ZrW2 on a GaAs(001) substrate; ML-r2SCAN with HSE06 band edges (remark: this method failed a lab check); n-type barrier height 0.48 eV
C6H18Cl4P2Re (space group P21/c); ML-r2SCAN+rVV10; predicted bandgap 1.94 eV
triclinic SiSO4 (space group P1, no. 1); ML-DFT-HSE06; high-frequency relative permittivity 2.34
amorphous lanthanum-germanium-selenium-sulfur (19 at.% La, 44 at.% Ge, 32 at.% Se and 5 at.% S); an ML model of a learned potential; density 5.16 g/cm^3
HgNb2O6 (space group Pbcn); ML-DFT-r2SCAN; average linear thermal expansivity at T = 300 K 7.1 ×10⁻⁶ K⁻¹
LiBaAs (space group P-6m2), W on As's site; ML-DFT-HSE06 (remark: further charges may be stable); (-/0) level relative to the valence band maximum 0.99 eV
orthorhombic HfTi6Nb (space group Amm2, no. 38); ML-DFT-r2SCAN; shear modulus μ 40.0 GPa
PtAs2(100)/AlGaAs2(112) [zincblende (110)] heterojunction; ML-r2SCAN+rVV10 with HSE06 band edges; VBO (PtAs2 − AlGaAs2) 0.23 eV
tetragonal ordered MgSe0.2S0.8 (space group I4/mmm, no. 139), point defect Li_Mg; ML-r2SCAN with HSE06 band edges (remark: further charges may be stable); (-/0) level relative to the valence band maximum 0.41 eV
triclinic In5As3Se3 (space group P-1, no. 2), neutral point defect V_Se, in the selenium-rich limit; ML-DFT-r2SCAN; E_form 1.93 eV
tetragonal ordered BaGa0.5In1.5Zn2 (space group P-4m2, no. 115); ML-DFT-r2SCAN; predicted bandgap 0.00 eV
triclinic PdS2Cl6 (space group P-1, no. 2), (100) face, from the bulk band edges; ML-r2SCAN+rVV10; IP 6.70 eV
HfPt/a-HfO2 interface, with 2 O/nm² at the interface; ML-DFT-r2SCAN (remark: a learned potential made the glass); W_sep (unrelaxed) 4.03 J/m^2
cubic silicon nitride (space group P-43m, no. 215); ML-r2SCAN, quasi-harmonic to first order; mean linear thermal expansion coefficient at 300 K from r2SCAN 1.6 ×10⁻⁶ K⁻¹
TlSiS3 (space group P-31m), at 300 K; ML-r2SCAN+rVV10; phonon thermal conductivity of the isotopically pure crystal 1.34 W m-1 K-1
tetragonal Rb3MnI5 (space group I4/mcm, no. 140); ML-r2SCAN+rVV10; effective mass of electrons 6.5 mₑ
monoclinic Cu2ZrO2S (space group C2/m, no. 12); ML-GW (G₀W₀@r2SCAN); predicted bandgap 1.86 eV
monoclinic Y3Pt4Au7 (space group C2/m, no. 12), (112) face; ML-DFT-r2SCAN; workfunction 4.42 eV
amorphous Se16Si14As70; an ML model of a learned potential; density 4.09 g/cm^3
Ga0.375In0.625Sb/In0.1875Al0.8125As0.125Sb0.875 heterostructure on InAs(001); ML-HSE06 with spin–orbit coupling (remark: this method failed a lab check); CBO (In0.1875Al0.8125As0.125Sb0.875 − In0.625Ga0.375Sb) 0.59 eV
rhombohedral CdInAsS (space group R3m, no. 160), point defect Li_i; ML-r2SCAN+rVV10 with HSE06 band edges (remark: further charges may be stable); (0/+) level relative to the valence band maximum 0.91 eV
amorphous germanium-antimony-tellurium (24 at.% Ge, 18 at.% Sb and 58 at.% Te); ML-r2SCAN+D3 (remark: a learned potential made the glass); predicted band gap E_g excluding band-tail states 0.95 eV
Sr3MgSn2Pd3RhN2 (space group R3m); ML-DFT-r2SCAN; electrical resistivity at 300 K 31.5 micro-ohm cm
amorphous La66Sb31Sc3 oxide; ML-DFT-r2SCAN (remark: a learned potential made the glass); predicted electronic gap counting tail states 3.49 eV